Estimates, from a fitted model

For each compound: ML-estimated total thermal conductivity [W/(m K)]; ML-estimated mean atomic volume [Å³/atom]; ML-estimated Debye temperature [K]; ML-estimated bulk modulus [GPa]; ML-estimated shear modulus μ [GPa]
V0.1Ta1.9Co3S8 (space group Pbam) = 2.73, 17.99, 280, 39, 30
Cd0.25Mn0.75Te = 2.09, 30.8, 160, 36, 12
CoPS0.4Se0.6 = 12.3, 14.19, 530, 150, 110
La6TaBiIr6O25 = 1.87, 13.26, 350, 160, 54
NaLaGeS4 = 1.28, 24.3, 240, 33, 17
Ca0.9036Zn0.1004Mg0.982Fe0.011Mn0.003C2O6 = 5.1, 10.51, 570, 100, 47
Nd2Sn0.1Tc1.9O7 = 2.81, 12.67, 450, 170, 76
EuFBaBiS3 (space group P4/nmm) = 0.87, 24.8, 220, 44, 25